Machine-learning estimates, not calculations

Within estimated HSE06, Ta substituting for Sn and one Si atom in place of a host Sn atom on neighbouring sites in rutile SnO2 (remark: shallow levels aren't counted) is found to have a +2/+1 charge-state transition energy above the VBM of 0.21 eV.
Substitutional tantalum on the gallium sublattice beside arsenic in place of one nitrogen atom in wurtzite GaN was studied in estimated HSE06 (remark: shallow levels aren't counted), where its ε(+1/0) referenced to the valence band edge equals 2.82 eV.
Within estimated HSE06, a vacancy left by a missing O atom and Zr substituting for O on neighbouring sites in Hf0.5Zr0.5O2 in hafnia's polar orthorhombic form, with Hf and Zr in alternate (001) planes (remark: shallow levels aren't counted) is found to have a +8/+6 charge-state transition energy above the VBM of 2.05 eV.
Mg substituting for Ce beside In at a Ce site in ceria (CeO2) (Fm-3m) was studied in surrogate HSE06 (remark: shallow levels aren't counted), where its location of ε(0/-1) above the valence band edge equals 0.89 eV.
Within surrogate HSE06, a nearest-neighbor pair of a manganese interstitial and substitutional tin on the silicon sublattice in 4H-SiC (P63mc) (remark: shallow levels aren't counted) is found to have a 0/-1 level, VBM-referenced of 3.09 eV.
Within estimated HSE06, a La atom occupying a Ga site beside an Al atom occupying a Ga site in monoclinic Ga2O3 (remark: shallow levels aren't counted) is found to have a +1/0 thermodynamic level (from VBM) of 0.6 eV.
Mg at a site normally held by B and one Ca atom in place of a host B atom on neighbouring sites in c-BN was studied in estimated HSE06 (remark: shallow levels aren't counted), where its 0/-1 ionization level above the VBM equals 1.33 eV.
In on Ti's site next to Mg on Sr's site in tetragonal SrTiO3 was studied in surrogate HSE06 (remark: shallow levels aren't counted), where its 0/-1 thermodynamic level (from VBM) equals 0.46 eV.
Within surrogate HSE06, Na substituting for Si next to an Y atom occupying a Si site in α-quartz SiO2 (remark: shallow levels aren't counted) is found to have a transition level above valence band (-1/-2) of 3.1 eV.
Within ML-predicted HSE06, a single C interstitial and a single Mo atom replacing W on neighbouring sites in 2H-WS2 (P63/mmc) (remark: shallow levels aren't counted) is found to have a ε(+2/+1) above the valence band maximum of 0.36 eV.
Within ML-predicted HSE06, a Na atom occupying a Zn site next to P substituting for S in sphalerite (ZnS) (remark: shallow levels aren't counted) is found to have a E(+2/0) − E_VBM of 0.17 eV.
Within estimated HSE06, yttrium at a hafnium site next to a Fe_i interstitial in monoclinic HfO2 (P21/c) (remark: shallow levels aren't counted) is found to have a ε(-1/-2) − E_V of 5.59 eV.
Within ML-estimated HSE06, Ag occupying one Si site and an extra Mn atom between lattice sites on neighbouring sites in silicon (remark: shallow levels aren't counted) is found to have a +1/0 level relative to the VBM of 0.33 eV.
Within estimated HSE06, a nearest-neighbor pair of phosphorus on the aluminum site and substitutional arsenic on the oxygen sublattice in alpha-Al2O3 (R-3c) (remark: shallow levels aren't counted) is found to have a -1/-3 level, VBM-referenced of 6.58 eV.
Within surrogate HSE06, the Cr_i-F_i complex in zinc-blende GaAs (remark: shallow levels aren't counted) is found to have a ε(+1/0) above the valence band maximum of 0.45 eV.
The 1NN complex of one Co atom in an interstitial position with the Li_W substitutional defect in 2H-WSe2 was studied in ML-predicted HSE06 (remark: shallow levels aren't counted), where its (-1/-2) level measured from the valence band maximum equals 0.7 eV.
One Na atom in place of a host Ca atom paired with the Ta-on-Ca substitution at nearest-neighbour distance in CaF2 (Fm-3m) was studied in estimated HSE06 (remark: shallow levels aren't counted), where its ε(+1/0) referenced to the valence band edge equals 5.42 eV.
Within ML-estimated HSE06, Sr at a site normally held by La immediately neighbouring Li at an interstitial site in rhombohedral LaAlO3 (R-3c) (remark: shallow levels aren't counted) is found to have a +1/0 level, VBM-referenced of 0.1 eV.
Within surrogate HSE06, the Mg_Zn substitutional defect immediately neighbouring a single F atom replacing Se in zinc-blende ZnSe (remark: shallow levels aren't counted) is found to have a location of ε(+1/-1) above the valence band edge of 2.24 eV.
Within ML-estimated HSE06, Sb on the La site beside Mo in place of one La atom in hexagonal La2O3 (remark: shallow levels aren't counted) is found to have a +5/+4 level relative to the VBM of 2.06 eV.
Within estimated HSE06, Mn on Al's site next to Mo on Al's site in wurtzite AlN (remark: shallow levels aren't counted) is found to have an energy of the +3/+2 transition above the valence band top of 0.59 eV.
A Cr interstitial beside Bi in place of one Ge atom in diamond-cubic Ge (Fd-3m) was studied in estimated HSE06 (remark: shallow levels aren't counted), where its +2/+1 thermodynamic level (from VBM) equals 0.37 eV.
Niobium at a gallium site beside fluorine on the phosphorus site in zinc-blende GaP was studied in ML-HSE06 (remark: shallow levels aren't counted), where its thermodynamic charge transition level (-1/-2) from the valence band equals 1.96 eV.
Be occupying one Zn site adjacent to a single Na atom replacing In in InGaZnO4 (P2/m) (an ordered alloy) was studied in ML-HSE06 (remark: shallow levels aren't counted), where its thermodynamic charge transition level (-1/-2) from the valence band equals 1.16 eV.